Machine-learning estimates, not calculations

ML-r2SCAN+rVV10 gives C2/c LiTa3O8(110) on Cmcm CaPtO3(110) an ideal work of separation of 1.75 J/m².